Machine-learning estimates, not calculations

When one Cu atom in an interstitial position paired with Te on the O sublattice at nearest-neighbour distance in monoclinic HfO2 (P21/c) is calculated with estimated HSE06, the binding energy (positive if they attract) (between neutral defects) is 0.78 eV. When the nearest-neighbour pair of a single Pd atom replacing C and the N_i defect in 4H-SiC is calculated with ML-predicted HSE06, the binding energy of the -1 complex is 1.52 eV.